Approximate values from a learned model for known or invented materials (not first-principles results).

Ni3Sn4 (100) on a cubic C (100) substrate by ML-r2SCAN+rVV10 with HSE06 band edges (remark: this method failed a lab check) → electron barrier height 4.41 eV
B2S3 (diboron trisulfide) [No. 199] by ML-r2SCAN+rVV10, without spin-orbit coupling, over all directions → electron effective mass m* 2.13 mₑ
Li4MgZn2S5 (101) [No. 115], from the bulk band edges by ML-HSE → valence band maximum below the vacuum level 6.10 eV
MgV2Rh9 [No. 123], neutral magnesium monovacancy (v(Mg)), magnesium-rich environment by ML-r²SCAN → defect formation energy 3.00 eV
monolayer HfS2 on Ru(11-20) by ML-r2SCAN+rVV10 → work of separation without relaxation 2.78 J/m^2
Gd6Er4Mo3S2O25 [No. 2] by ML-HSE06, on the structure from r2SCAN → optical permittivity ε_opt 4.26
hexagonal Co (10-10)/CaTiO3 (001) interface by ML-r2SCAN+rVV10 (remark: this method failed a lab check) → ideal work of separation (W_sep) 1.49 J/m^2
Sc2Sb [No. 129] by ML-r²SCAN → B0 77 GPa
NH6VO4 [No. 122] by ML-HSE → optical permittivity ε_opt 2.72
Ba3Y5Ge10Te2Pd10 [No. 164] by ML-r²SCAN → plasma energy 3.42 eV
SiMoOs (150) [No. 63] by ML-r2SCAN+rVV10 → work function 4.79 eV
amorphous Ba2Ga2O5 on monolayer WSe2 by ML-r2SCAN with hybrid band edges (remark: a learned potential made the glass; this method failed a lab check) → conduction-band offset ΔEc (barrier for electrons) 2.09 eV
Ti3NbAl2C2 [No. 156] by ML-GGA-PBEsol → modulus of elasticity in shear 123 GPa
body-centered tetragonal indium, isolated Mn solute atom by ML-r²SCAN → solution energy relative to the elemental solute 0.41 eV
monolayer GaS on ZrC(100) by ML-r2SCAN+rVV10 with HSE06 band edges (remark: this method failed a lab check) → electron barrier height 0.35 eV
CsCuZnSe2 [No. 67] by ML-r2SCAN and r2SCAN+rVV10 → static dielectric constant 8.5